Calculated results with some random noise added

bulk 2H-MoS2, P on the S sublattice and Cl on the S sublattice on neighbouring sites; approximate HSE06; CBM-referenced depth of ε(0/-1): 0.08 eV
α-quartz SiO2, Hf occupying one Si site next to O at an interstitial site; approximate HSE06 (remark: Hf_Si–O_i(+1) is lower with its parts further apart); E_C − ε(+2/+1): 6.71 eV
α-Al2O3 (R-3c), C_Al-Mg_Al pair; approximate HSE06; charge transition level (+2/+1) below the conduction band minimum: 7 eV
β-Ga2O3 (C2/m), substitutional Mg on the Ga sublattice next to Si replacing a Ga atom; approximate HSE06; transition level below conduction band (+1/0): 3.68 eV
β-Si3N4, nearest-neighbor pair of Ti on the Si site and C substituting for Si; approximate HSE06; ε(-2/-3) measured down from the conduction band edge: 0.57 eV
2H-WSe2 (P63/mmc), vacancy left by a missing W atom next to the W monovacancy; approximate HSE06 (remark: v_W–v_W(-3) may not be converged); charge transition level (-2/-3) below the conduction band minimum: 0.47 eV
monoclinic ZrO2, yttrium replacing a zirconium atom; approximate HSE06; charge transition level (0/-1) below the conduction band minimum: 4.27 eV
zinc-blende SiGe, C on Si's site next to a vacancy of Ge, an ordered alloy; approximate HSE06 (remark: C_Si–v_Ge(0) can rearrange into a lower defect; C_Si–v_Ge(-1) can rearrange into a lower defect); 0/-1 level below the conduction band minimum: 0.62 eV
rutile GeO2 (P42/mnm), N occupying one O site directly beside N at a site normally held by O; approximate HSE06; -1/-2 level below the conduction band minimum: 1.3 eV
w-AlN, Y on Al's site next to Zn on Al's site; approximate HSE06; depth of the 0/-1 level below the CBM: 4.52 eV
A-type La2O3, V_La-V_O pair; approximate HSE06; -2/-3 transition level relative to the CBM (downward): 0.56 eV
4H-SiC, 1NN complex of one B atom in place of a host Si atom with a single B atom replacing Si; approximate HSE06 (remark: the host may rearrange around B_Si–B_Si(+2); at or just beyond a band edge in HSE06); distance of the +2/0 level below the conduction band: 2.73 eV
c-BN, Be_B-C_N pair; approximate HSE06; E_C − ε(-1/-2): 3 eV
cubic GaSb, Ga vacancy; approximate HSE06; -1/-2 transition level relative to the CBM (downward): 0.79 eV
cubic AlAs, C on As's site next to a vacancy of Al; approximate HSE06 (remark: C_As–v_Al can rearrange into a lower defect); transition level below conduction band (-2/-3): 0.32 eV